These calculated values have been blurred a little, so none is exact.

For a system consisting of the largely disordered Zn3Ir–Al2O3 interface, with 4.5 O/nm² at the interface (remark: a learned potential made the glass), the approximate r²SCAN unrelaxed work of adhesion is 2.6 J/m^2.
The approximate r2SCAN+rVV10 rigid work of separation for monolayer MoSe2 on graphite is about 0.3 J/m^2.
Applied to crystalline W3Zn on amorphous Al2O3 with 2 O/nm² between them (remark: a learned potential made the glass), approximate r²SCAN gives the unrelaxed work of adhesion as about 2.39 J/m^2.
The rigid work of separation obtained with approximate r2SCAN+rVV10 for monolayer InSe on Bi(01-12) is 0.6 J/m^2.
Estimated unrelaxed work of adhesion for crystalline TaTi on amorphous Al2O3 (remark: a learned potential made the glass) (approximate r²SCAN): 4.6 J/m^2.
Note on the monolayer ZrSe2/Ti(11-20) interface (remark: the sheet didn't stay whole): rigid work of separation with approximate r2SCAN+rVV10 is about 3.1 J/m^2.
The approximate r2SCAN+rVV10 number for the rigid work of separation of the monolayer GeS/Sn(100) interface is about 0.1 J/m^2.
Method: approximate r2SCAN+rVV10; property: rigid work of separation; structure: the monolayer InSe/Cu(100) interface; value: 1.06 J/m^2.
For a system consisting of crystalline NbTaC2 on amorphous Al2O3 (remark: a learned potential made the glass), the approximate r²SCAN unrelaxed work of adhesion is 1.25 J/m^2.
The approximate r2SCAN+rVV10 rigid work of separation for the monolayer WSSe (Se side down)/Au(110) interface is 0.45 J/m^2.
The unrelaxed work of adhesion obtained with approximate r²SCAN for the Pb3Zn–HfO2 interface (remark: a learned potential made the glass) is about 1.08 J/m^2.
In the case of the crystalline Ru3Zr–HfO2 interface, with 2 O/nm² at the interface (remark: a learned potential made the glass), the unrelaxed work of adhesion from approximate r²SCAN is 3.16 J/m^2.
For the monolayer MoSe2/Pb(110) interface, the approximate r2SCAN+rVV10 rigid work of separation is 1.02 J/m^2.
Q: What is the approximate r²SCAN unrelaxed work of adhesion for the crystalline YZrN2–Al2O3 interface, with 2 O/nm² at the interface (remark: a learned potential made the glass)? A: 3.46 J/m^2.
Here the unrelaxed work of adhesion for the largely disordered HfRu–ZrO2 interface (remark: a learned potential made the glass) is given by approximate r²SCAN as about 4.60 J/m^2.
Q: What is the approximate r²SCAN unrelaxed work of adhesion for the Be–SiO2 interface (remark: a learned potential made the glass)? A: 1.53 J/m^2.
